# Properties predicted by machine learning for known or invented materials (not simulated directly)

Compound, Symmetry, Case, Theory, Median heat-carrier MFP [nm]
MgNi3O4, "Pm-3n, No. 223", 300 K, ML-r2SCAN+U, 188
CsLuS2, "P6_3/mmc, No. 194", 300 K, ML-r2SCAN+rVV10, 27.6
BaNdAlAg2S5, "Pmm2, No. 25", 300 K, ML-r2SCAN+rVV10, 11.7
Pm4Sb2O9, "Pbam, No. 55", 300 K, ML-r2SCAN, 38
CrSiSe3, R-3, at 300 K, ML-r2SCAN+rVV10, 123
In5Ge3As6AuSe20, "P-3, No. 147", 300 K, ML-r2SCAN+rVV10, 12.6
CuCa(SeO4)2, Pc, at 300 K, ML-r2SCAN, 8.9
HfOSe, "P-3m1, No. 164", 300 K, ML-r2SCAN+rVV10, 58
AlVO4, Cmcm, at 300 K, ML-r2SCAN, 49
Bi4BaTe7, "P-3m1, No. 164", 300 K, ML-r2SCAN+rVV10, 19.1
Cu2MgSiS4, "I-42m, No. 121", 300 K, ML-r2SCAN, 119
TlCrOBr4, "C2, No. 5", 300 K, ML-r2SCAN+rVV10, 10.2
AgSc5Se8, "F-43m, No. 216", 300 K, ML-r2SCAN, 55
NiSc2SnO6, "R3, No. 146", 300 K, ML-r2SCAN, 95
KBe2Si4SbAs6, C2, at 300 K, ML-r2SCAN, 36
BaCrCa2F8, "P-1, No. 2", 300 K, ML-r2SCAN+U+rVV10, 8.4
BaSrCaP2, "Cmc2_1, No. 36", 300 K, ML-r2SCAN+rVV10, 33.1
CaMgS2, "R-3m, No. 166", 300 K, ML-r2SCAN, 12.7
Tb2CCl2, "R-3m, No. 166", 300 K, ML-r2SCAN+rVV10, 40
ordered Ba0.25Ca0.75Te, "Pc, No. 7", 300 K, ML-r2SCAN+rVV10, 24.1
Sr2PbBr6, "P-31m, No. 162", 300 K, ML-r2SCAN+rVV10, 9.0
Sn3TeS8, "C2/m, No. 12", 300 K, ML-r2SCAN+rVV10, 49
KLa2Nb2AuO10, "P-42_1c, No. 114", 300 K, ML-r2SCAN+rVV10, 14.7
RbSe2, "I4/mcm, No. 140", 300 K, ML-r2SCAN, 8.6
KYbS2, "P6_3/mmc, No. 194", 300 K, ML-r2SCAN+rVV10, 30.7
CaCoW2O8, "P1, No. 1", 300 K, ML-r2SCAN+U, 17.7
Ga4Sn3Ge2Te8Se3, "I-4, No. 82", 300 K, ML-r2SCAN+rVV10, 22.9
CaHfN2, Pna21, at 300 K, ML-r2SCAN, 91
Na2Tm2AgP3Se10, R-3m, at 300 K, ML-r2SCAN, 6.3
RbLaMo2O8, "P2/c, No. 13", 300 K, ML-r2SCAN, 4.3
BaHf(AsO4)2, "I-4m2, No. 119", 300 K, ML-r2SCAN, 20.6
Ba3CaRu2O9, P-3m1, at 300 K, ML-r2SCAN, 28.7